Machine-learning estimates (not simulated directly)

According to ML-DFT-r2SCAN, Sc7Pt2Te2 in Imm2 has a T_D of 286 K.
At the ML-DFT-r2SCAN level, rhombohedral CaPtF6 in R-3, No. 148 shows a T_D of 218 K.